* amorphous tellurium yttrium oxynitride (Y/(Te+Y) = 0.08, N/(N+O) = 0.4): ML-r2SCAN+rVV10 (remark: a learned potential made the glass) density ρ 5.3 g cm⁻³
* a-Ge0.69S0.23As0.05Ag0.03: ML-r2SCAN+rVV10 (remark: a learned potential made the glass) density ρ 4.7 g cm⁻³